Values estimated by a neural network for materials that may not exist:

compound	space group	theory	estimated band gap [eV]
monoclinic Sr$_3$IrSb$_3$	C2/m	ML-r2SCAN+rVV10	0.0